Estimated by a model fitted to DFT

[ML-estimated HSE06] polar orthorhombic HfO2, tungsten substituting for hafnium paired with an extra, interstitial iron atom (remark: shallow levels aren't counted): transition level above valence band (+6/+5) = 0.69 eV
[ML-predicted HSE06] 4H-SiC, interstitial N in the first coordination shell of substitutional Al on the Si site (remark: shallow levels aren't counted): 0/-1 level, VBM-referenced = 1.71 eV
[ML-estimated HSE06] diamond cubic Si (Fd-3m), S_Si substitutional defect with the Pd-on-Si substitution as its nearest neighbour (remark: shallow levels aren't counted): transition level above valence band (+2/+1) = 0.24 eV
[ML-predicted HSE06] MgO (Fm-3m), nearest-neighbor pair of tin at a magnesium site and a Ga_Mg substitution (remark: shallow levels aren't counted): ε(+3/+1) − E_V = 4.08 eV
[estimated HSE06] sapphire (Al2O3), substitutional W on the Al site paired with Hf occupying one Al site at nearest-neighbour distance (remark: shallow levels aren't counted): thermodynamic charge transition level (0/-1) from the valence band = 6.57 eV
[ML-HSE06] alpha-quartz SiO2, Ge on Si's site next to Zn on Si's site (remark: shallow levels aren't counted): position of the 0/-1 level above the VBM = 1.86 eV
[estimated HSE06] c-In2O3, S substituting for O beside a Mo atom occupying an In site (remark: shallow levels aren't counted): position of the +5/+3 level above the VBM = 0.69 eV
[ML-predicted HSE06] HfZrO4 (Pc), extra, interstitial cobalt atom next to interstitial hydrogen, an ordered alloy (remark: shallow levels aren't counted): +2/0 level, VBM-referenced = 3.74 eV
[ML-HSE06] crystalline InGaZnO4, with Ga and Zn ordered in rows, N_O-Y_Zn pair (remark: shallow levels aren't counted): ε(+1/0) above the valence band maximum = 1.43 eV
[surrogate HSE06] zinc-blende InP, C_P-Sc_In complex (remark: shallow levels aren't counted): transition level above valence band (0/-1) = 0.03 eV
[estimated HSE06] diamond, Au on C's site next to interstitial C (remark: shallow levels aren't counted): transition level above valence band (-2/-3) = 5.01 eV
[ML-HSE06] β-Si3N4, nearest-neighbour configuration of Ga occupying one Si site and a single Na interstitial (remark: shallow levels aren't counted): transition level above valence band (0/-2) = 5.25 eV
[ML-HSE06] zinc-blende SiGe, Sn substituting for Ge beside N in place of one Ge atom, an ordered alloy (remark: shallow levels aren't counted): +1/0 thermodynamic level (from VBM) = 0.37 eV
[ML-estimated HSE06] hexagonal La2O3 (P-3m1), Te_O substitution next to a vacant La site (remark: shallow levels aren't counted): position of the +1/-1 level above the VBM = 2.37 eV
[ML-estimated HSE06] wurtzite GaN (P63mc), Cl at an interstitial site adjacent to In substituting for Ga (remark: shallow levels aren't counted): (+1/0) level measured from the valence band maximum = 2.3 eV
[ML-predicted HSE06] bulk 2H-MoS2, gallium at a molybdenum site next to a missing molybdenum atom (remark: shallow levels aren't counted): transition level above valence band (-1/-2) = 0.58 eV